A fitted model's guesses for known or invented materials (not calculations).

ML-r2SCAN with HSE06 band edges run on CaSeO4 (I41/a), Mg on Ca's site (remark: further charges may be stable) finished: (+1/0) defect level above the top of the valence band = 0.99 eV
ML-HSE06 run on SrCaSn₂O₆ (R3̄), N_O center (remark: further charges may be stable) finished: (+1/0) defect level above the top of the valence band = 1.45 eV
ML-DD-RSH-CAM run on Cu₂AlBS₄ (I4̄), Cr_Cu center (remark: further charges may be stable) finished: (+1/0) defect level above the top of the valence band = 1.73 eV
ML-DD-RSH-CAM run on ZnO (P6₃mc), Ga_Zn center (remark: further charges may be stable) finished: (+1/0) defect level above the top of the valence band = 3.95 eV